# A fitted model's guesses for real and hypothetical materials

## monoclinic Cs1 H8 N4 Y1 (C2/c, no. 15)
ML-r2SCAN shifted to the HSE06 gap results
long-wavelength refractive index: 1.67

## Gd2Y3Bi5Cl10O10 (Pnma)
ML-r2SCAN shifted to the HSE06 gap results
predicted blueshift of the absorption onset from the bandgap: 0.359 eV

## K2NaInSb2 (Ibam)
ML-r2SCAN+rVV10 results
predicted direct gap E_g,dir with spin-orbit coupling included: 0.92 eV

## tetragonal Ge1 N4 Sn1 Zn2 (I4̄, no. 82)
ML-DFT (r2SCAN) results
band strength A of the most intense IR absorption: 2396 km/mol

## interface of In₀.₂₅Al₀.₃₁₂₅Ga₀.₄₃₇₅As₀.₆₈₇₅Sb₀.₃₁₂₅ with In₀.₇₅Al₀.₂₅P, strained to InP (110)
ML-HSE06 + spin-orbit coupling results
predicted band gap E_g of In₀.₂₅Al₀.₃₁₂₅Ga₀.₄₃₇₅As₀.₆₈₇₅Sb₀.₃₁₂₅: 1.00 eV

## Ti3Mn2Al (P4/mmm)
ML-DFT (PBEsol) results
Young's modulus E: 198 GPa

## rhombohedral Al8 La3 Y1 (R3m, no. 160)
ML-DFT (r2SCAN) results
wavelength of the reflectance dip: 545 nm

## orthorhombic Cl4 Gd3 O4 Ta1 (Amm2, no. 38)
ML-r2SCAN+rVV10 results
cohesive energy of the solid: 6.29 eV atom⁻¹